{"compound": "P6/mmm AlB2(10-11) on Pnma AlO2H(100), fit 2", "method": "ML-r2SCAN+rVV10", "remark": "this method failed a lab check", "work per unit area to separate the interface into two free surfaces [J/m2]": 0.5}
{"compound": "KNiGa2", "space_group": "P-3m1", "method": "ML-HSE06", "estimated band gap Eg [eV]": 0.0}
{"compound": "YSnO2N", "space_group": "Pnma", "method": "ML-r²SCAN", "high-frequency relative permittivity": 5.2}
{"compound": "film of Sn(110) on NbAs2(20-1)", "method": "ML-r2SCAN+rVV10", "remark": "this method failed a lab check", "work per unit area to separate the interface into two free surfaces [J/m2]": 1.5}
{"compound": "Al", "space_group": "Fm-3m", "system": "dilute Nb solute", "method": "ML-r²SCAN", "solution energy E_sol (elemental solute reference) [eV]": -1.1}
{"compound": "Sn in contact with AlGaN2(10-10)", "method": "ML-r²SCAN", "interface energy per unit area [J/m2]": 1.5}
{"compound": "ML HfS2 contacted by Al(100)", "method": "ML-r2SCAN+rVV10 with HSE06 band edges", "remark": "this method failed a lab check", "Ec − EF at the interface [eV]": 0.3}
{"compound": "Nb3CTe3(211) surface", "space_group": "P2_1/m", "method": "ML-RPBE", "adsorption energy of atomic oxygen at the GGA-RPBE level [eV]": -0.2}
{"compound": "NaSmHfCO6", "space_group": "Pmc21", "method": "ML-r²SCAN", "static relative permittivity": 15}
{"compound": "Mg4Rh5Sn", "space_group": "P4/mmm", "method": "ML-r²SCAN", "K0 [GPa]": 140}
{"compound": "Ge4SiSe6", "space_group": "Cc", "method": "ML-r2SCAN+rVV10", "estimated band gap Eg [eV]": 1.2}
{"compound": "LaCu", "space_group": "Pm-3m", "system": "(110) surface", "method": "ML-r²SCAN", "surface energy γ [J/m2]": 0.9}
{"compound": "Te-Sn-Ag glass (17 at.% Sn and 11 at.% Ag, balance Te)", "method": "ML-r2SCAN+rVV10", "remark": "a learned potential made the glass", "Young's modulus E [GPa]": 26}
{"compound": "AlSiSrON glass (20.1 at.% Al, 16.7 at.% Si, 1.1 at.% Sr, 57.1 at.% O and 5 at.% N)", "method": "ML-HSE06", "remark": "a learned potential made the glass", "estimated energy gap including band tails [eV]": 4.8}
{"compound": "C28H40Cl4N2Nb", "space_group": "P1", "method": "ML-r2SCAN+rVV10", "me* [m_0]": 21}
{"compound": "Cs2Fe2Ru2O9(11-20) surface", "space_group": "P3c1", "method": "ML-r²SCAN", "surface energy γ [J/m2]": 0.7}
{"compound": "NbCoIr12Rh6", "space_group": "P-6m2", "method": "ML-r²SCAN", "K0 [GPa]": 332}
{"compound": "TiNb2Au", "space_group": "P4mm", "method": "ML-r²SCAN", "G [GPa]": 47}
{"compound": "GeS", "space_group": "P-421m", "system": "N on S's site", "method": "ML-HSE06", "remark": "further charges may be stable", "acceptor level (0/-1) above Ev [eV]": 0.2}
{"compound": "Ta", "space_group": "Pm-3n", "system": "dilute Co solute", "method": "ML-r²SCAN", "solution energy E_sol (elemental solute reference) [eV]": 0.1}
{"compound": "tin indium aluminum oxide glass (In/(Sn+In+Al) = 0.39, Al/(Sn+In+Al) = 0.16)", "method": "ML-r2SCAN+rVV10", "remark": "a learned potential made the glass", "formation energy relative to the pure elements [eV atom⁻¹]": -2.0}
{"compound": "LiZn7Ni7AlO16", "space_group": "R3m", "method": "ML-r2SCAN+U", "mh* [m_0]": 2.5}
{"compound": "Zr-Se-In-Te glass (19 at.% Se, 16 at.% In and 14 at.% Te, balance Zr)", "method": "ML-r2SCAN with HSE06's shift", "remark": "a learned potential made the glass; this method failed a lab check", "estimated Tauc gap [eV]": 2.1}
{"compound": "CrY3O6", "space_group": "P-1", "system": "bromine replacing oxygen (BrO), in the growth that favours it most", "method": "ML-r2SCAN with HSE06 band edges", "remark": "further charges may be stable", "ΔHf (EF = E_VBM + Eg/2) [eV]": 2.4}
{"compound": "Ra3Ca4Cd4Sb4Te5", "space_group": "R-3m", "system": "neutral vacant tellurium site (VTe), Te-rich", "method": "ML-r2SCAN+rVV10", "formation energy [eV]": 4.5}
{"compound": "ScInMo2O8", "space_group": "P-3m1", "method": "ML-r2SCAN+U", "mh* [m_0]": 3.1}
{"compound": "SrRh2(As2O7)2(010) surface", "space_group": "P-1", "system": "from the bulk band edges", "method": "ML-r²SCAN", "ionization potential [eV]": 5.8}
{"compound": "Y3IrPd2Hf3", "space_group": "P-62m", "method": "ML-r²SCAN", "plasma frequency [eV]": 2.6}
{"compound": "Pb(001) bonded to Sr-terminated SrHfO3(010)", "method": "ML-r2SCAN+rVV10 with HSE06 band edges", "Ec − EF at the interface [eV]": 2.8}
{"compound": "amorphous Ge21Te43S36", "method": "ML-r2SCAN with HSE06's shift", "remark": "a learned potential made the glass; this method failed a lab check", "estimated Tauc gap [eV]": 0.9}
{"compound": "Cs3Ac6AlAsF27", "space_group": "R3c", "method": "ML-r²SCAN", "G [GPa]": 24}
{"compound": "Sr0.5Ca0.5SnO3/Sr0.5Pb0.5ZrO3 on SrTiO3(001)", "method": "an ML model of a dielectric-dependent hybrid + SOC", "remark": "this method failed a lab check", "conduction band discontinuity ΔEc (positive if higher in Sr0.5Pb0.5ZrO3) [eV]": 0.9}